## Ca4Al2Si2Te2O17 (space group P-3m1), (0001) surface, from the bulk band edges
ML-HSE06 hybrid DFT results
ionization potential (IP): 6.53 eV

## NiF5 (space group Cmmm)
ML-r2SCAN meta-GGA results
formation enthalpy: -1.31 eV per atom